Approximate values from a learned model for known or invented materials (not first-principles results)

Zr8Ru2N5 [P4/mmm, tetragonal]; ML-r²SCAN; bulk modulus K: 218 GPa
cubic Ar(100)/tetragonal SnO2(100) heterostructure; ML-r²SCAN+rVV10 with HSE06 band edges; valence-band edge of Ar above that of SnO2: -1.93 eV